Compound; Method; Remark; Estimated gap with tail states [eV]
a-Si0.75Sr0.21Ta0.04O1.102N0.472; ML-HSE; a learned potential made the glass; 4.13
a-Si–La–Sr–O (30.2 at.% Si, 2.1 at.% La, 2.1 at.% Sr and 65.6 at.% O); ML-HSE; a learned potential made the glass; 5.76